ML estimates for real and hypothetical materials (not first-principles results)

When monoclinic NaCdAlS3 (Cc) is calculated with ML-r2SCAN+rVV10, the modulus of elasticity in shear is 15 GPa. When GaSe(0001) (P-6m2) deposited on Sb(0001) (R-3m) is calculated with ML-r2SCAN+rVV10 (remark: this method failed a lab check), the work of interfacial separation is 0.3 J m⁻². We ran ML-DFT (r2SCAN) on rhombohedral TlLi(BF4)2 (R-3) and found that its me* is 1.1 mₑ. We ran an ML model of a learned potential on non-crystalline As14Ga12Se25Te49 and found that its density is 5.2 g/cm³.